Estimated by a model fitted to DFT

Within ML-predicted r2SCAN+rVV10, P-3m1 Zr5Te6(10-11) on I-4 ZnAl2Te4(100) (remark: this method failed a lab check: work of separation) is found to have a separation work of 0.62 J m-2.
Within ML-predicted r2SCAN+rVV10, I4/mcm Hf2Ge(101) on Fm-3m CaSe(100) (remark: this method failed a lab check: work of separation) is found to have a separation work of 1.06 J m-2.
Within ML-predicted r2SCAN+rVV10, Nb₃Te(111) deposited on K(111) is found to have a separation work of 0.78 J m-2.
PbF₂(111) deposited on ZnTe(111)A was studied in ML-predicted r2SCAN+rVV10, where its separation work equals 0.69 J m-2.
V₈N(100) deposited on Cs(110) was studied in ML-predicted r2SCAN+rVV10, where its separation work equals 0.84 J m-2.
Ce(001)/Al₂SiO₅(001) was studied in ML-predicted r2SCAN+rVV10 (remark: this method failed a lab check: a work of adhesion's change between two substrates), where its ideal work of separation (W_sep) equals 2.06 J m-2.
Ga₄GeO₈(20-1) deposited on KNdTe₂(0001) was studied in ML-predicted r2SCAN+rVV10, where its separation work equals 0.55 J m-2.
Within ML-predicted r2SCAN+rVV10, Cu₃TaSe₄(110) deposited on MgSe(100) is found to have a separation work of 0.53 J m-2.
Pt₂Ge(10-10) deposited on SrAu₂O₄(112) was studied in ML-predicted r2SCAN+rVV10 (remark: this method failed a lab check: work of separation), where its separation work equals 2.61 J m-2.
Ti₈C₅(01-12) deposited on BaZrN₂(001) was studied in ML-predicted r2SCAN+rVV10 (remark: this method failed a lab check: work of separation), where its separation work equals 1.47 J m-2.
Within ML-predicted r2SCAN+rVV10, Mg(0001)/CaMoO₄(112) (remark: this method failed a lab check: a work of adhesion's change between two substrates) is found to have an ideal work of separation (W_sep) of 0.79 J m-2.
P-4m2 AlInAs2(100) [zincblende (110)] on Fm-3m GeTe(100) was studied in ML-predicted r2SCAN+rVV10, where its separation work equals 0.59 J m-2.
Within ML-predicted r2SCAN+rVV10, Ti₂C(100) deposited on Ba₂Nb₅O₉(001) is found to have a separation work of 3.39 J m-2.
P63/mmc La(0001) on Fm-3m Rh(110) was studied in ML-predicted r2SCAN+rVV10, where its separation work equals 4.58 J m-2.
P4/mmm FePd(101) on P6/mmm YSi2(11-20) was studied in ML-predicted r2SCAN+rVV10, where its separation work equals 2.7 J m-2.
Within ML-predicted r2SCAN+rVV10, bcc W(110) deposited on AlP(110) (remark: this method failed a lab check: work of separation) is found to have a separation work of 2.94 J m-2.